cubic CsBr(100)/monoclinic ScAl3N4(010) [wurtzite (11-20)]; ML-r²SCAN+rVV10 with HSE06 band edges; valence band lineup (CsBr measured from ScAl3N4): -1.46 eV
C8H10N2O3 (P213); ML-r²SCAN+U and HSE06; low-frequency dielectric constant: 3.71